# Values estimated by a neural network (not first-principles results)

ML-DFT (r2SCAN) run on cubic LaRh₃Si (lanthanum rhodium silicide) (Fm3̄m, No. 225) finished: interband ε2 (1 eV) = 28.0
ML-DFT (r2SCAN) run on SmIrAl (P-62m) finished: interband ε2 (1 eV) = 41.0